Predictions of a model fitted to DFT for known or invented materials

With ML-r²SCAN+rVV10, we obtain for RuAl(110) on Ta2Si(112) (CuAl2 structure) (remark: this method failed a lab check) a work of separation of 4.34 J/m².

Calculations on Ta(110) on Pd2Si(0001) (Fe2P structure) with ML-r²SCAN+rVV10 (remark: this method failed a lab check) yield a work of separation of 3.89 J/m².

With ML-r²SCAN+rVV10, we obtain for Ir(111) on CaO(001) (rock salt structure) (remark: this method failed a lab check) a work of separation of 1.04 J/m².

Calculations on Au(001)/Si-ended 312 MAX-structured Ti3SiC2(0001) with ML-r²SCAN+rVV10 (remark: this method failed a lab check) yield a work of separation of 2.86 J/m².

Calculations on Ag(111)/Ca-ended orthorhombic perovskite-structured CaZrO3(010) with ML-r²SCAN+rVV10 (remark: this method failed a lab check) yield a work of separation of 0.78 J/m².

With ML-r²SCAN+rVV10, we obtain for Sc(0001) on Ta2C(0001) (anti-CdI2 structure) (remark: this method failed a lab check) a work of separation of 3.85 J/m².

Calculations on Ni(111) on RuO2(110) (rutile structure) with ML-r²SCAN+rVV10 (remark: this method failed a lab check) yield a work of separation of 2.49 J/m².

Calculations on NiAl(110) on Si2N2O(110) (sinoite structure) with ML-r²SCAN+rVV10 (remark: this method failed a lab check) yield a work of separation of 1.73 J/m².